Crystal, Symmetry, Case, Theory, Remark, Result
(010) AgZnScTe3 surface, #8, -, ML-r²SCAN, -, ionization energy 5.41 eV
orthorhombic In2Mo3O12, -, H at an interstitial site, ML-r2SCAN with HSE06 band edges, further charges may be stable, transition level above valence band (0/-1) 4.93 eV
"Ga0.1875In0.8125As/Ga0.4375Al0.5625Sb heterojunction, pseudomorphic on InP(001)", -, -, ML-HSE06 + SOC, this method failed a lab check, electron barrier from the first layer into the second 1.02 eV
HfZn2 on Si(001), -, -, ML-r²SCAN, -, interface energy 0.47 J/m²
CrMn3P4, #6, -, "ML-r2SCAN, quasi-harmonic to first order", -, mean linear thermal expansion at 300 K by r2SCAN 13.4 10⁻⁶/K
Cs5Pt4In, #82, -, ML-r2SCAN+rVV10, -, bulk modulus 22.1 GPa
(111) La2RuZnC surface, #123, -, ML-RPBE, -, adsorption energy of H by RPBE -0.62 eV
Fm-3m Xe(110) on P63mc AlN(10-10), -, -, ML-r2SCAN+rVV10, this method failed a lab check, work of separation 0.22 J/m²
amorphous 53ZrO2-36HfO2-11GeO2 (mol%), -, -, ML-r2SCAN+rVV10, a learned potential made the glass, formation energy -3.48 eV/atom
W2MoSe6, #193, -, ML-HSE, -, predicted band gap 1.48 eV
(20-21) HgZn15 surface, #187, -, ML-r2SCAN+rVV10, -, surface energy 0.86 J/m2
amorphous B15Sb16Se69, -, -, ML-r2SCAN+rVV10, a learned potential made the glass, formation energy -0.19 eV/atom